* amorphous SiO2/HfO2 with an oxide layer of 50% Mg and 50% Sm: ML-r²SCAN (remark: a learned potential made the glass; this method failed a lab check; the HfO2 is largely crystalline) shift in threshold voltage -0.430 V
* amorphous SiO2/HfO2 with an oxide layer of 50% Ag and 50% Zr, at 3.6×10¹⁴ cations/cm²: ML-r²SCAN (remark: a learned potential made the glass; this method failed a lab check; the HfO2 is largely crystalline) shift in threshold voltage -0.677 V
* amorphous SiO$_2$/HfO$_2$ with a mixed-oxide dipole layer (50% Dy, 50% Ho): ML-r²SCAN (remark: a learned potential made the glass; this method failed a lab check; the HfO2 is largely crystalline) shift in threshold voltage -0.361 V
* amorphous SiO$_2$/HfO$_2$ with a mixed-oxide dipole layer (50% Bi, 50% Ta): ML-r²SCAN (remark: a learned potential made the glass; this method failed a lab check; the HfO2 is largely crystalline) shift in threshold voltage -0.465 V
* amorphous SiO$_2$/HfO$_2$ with a mixed-oxide dipole layer (50% Nd, 50% Sr): ML-r²SCAN (remark: a learned potential made the glass; this method failed a lab check; the HfO2 is largely crystalline) shift in threshold voltage -0.931 V
* amorphous SiO$_2$/HfO$_2$ with a mixed-oxide dipole layer (75% Li, 25% Nb): ML-r²SCAN (remark: a learned potential made the glass; this method failed a lab check; the HfO2 is largely crystalline) shift in threshold voltage -0.805 V
* amorphous SiO2/HfO2 with an oxide layer of 50% Al and 50% Na: ML-r²SCAN (remark: a learned potential made the glass; this method failed a lab check; the HfO2 is largely crystalline) shift in threshold voltage -0.846 V
* amorphous SiO$_2$/HfO$_2$ with a mixed-oxide dipole layer (75% Y, 25% Ce): ML-r²SCAN (remark: a learned potential made the glass; this method failed a lab check; the HfO2 is largely crystalline) shift in threshold voltage -0.442 V
* amorphous SiO$_2$/HfO$_2$ with a mixed-oxide dipole layer (50% C, 50% Y): ML-r²SCAN (remark: a learned potential made the glass; this method failed a lab check; the HfO2 is largely crystalline) shift in threshold voltage -0.421 V
* amorphous SiO$_2$/HfO$_2$ with a mixed-oxide dipole layer (75% Yb, 25% Al): ML-r²SCAN (remark: a learned potential made the glass; this method failed a lab check; the HfO2 is largely crystalline) shift in threshold voltage -0.186 V
* amorphous SiO2/HfO2 with an oxide layer of 50% Ac and 50% Ge: ML-r²SCAN (remark: a learned potential made the glass; this method failed a lab check; the HfO2 is largely crystalline) shift in threshold voltage -0.412 V
* amorphous SiO$_2$/HfO$_2$ interface with 10.9×10¹⁴ cations per cm² (50% Po, 50% Sr) added as an oxide layer: ML-r²SCAN (remark: a learned potential made the glass; this method failed a lab check; the HfO2 is largely crystalline) shift in threshold voltage -1.093 V
* amorphous SiO$_2$/HfO$_2$ with a mixed-oxide dipole layer (75% P, 25% Sc): ML-r²SCAN (remark: a learned potential made the glass; this method failed a lab check; the HfO2 is largely crystalline) shift in threshold voltage -0.395 V
* amorphous SiO$_2$/HfO$_2$ interface with 10.9×10¹⁴ cations per cm² (50% W, 50% Nb) added as an oxide layer: ML-r²SCAN (remark: a learned potential made the glass; this method failed a lab check; the HfO2 is largely crystalline) shift in threshold voltage -0.211 V
* amorphous SiO$_2$/HfO$_2$ with a mixed-oxide dipole layer (50% Ga, 50% Tb): ML-r²SCAN (remark: a learned potential made the glass; this method failed a lab check; the HfO2 is largely crystalline) shift in threshold voltage -0.190 V
* amorphous SiO2/HfO2 with an oxide layer of 50% Al and 50% B: ML-r²SCAN (remark: a learned potential made the glass; this method failed a lab check; the HfO2 is largely crystalline) shift in threshold voltage 0.027 V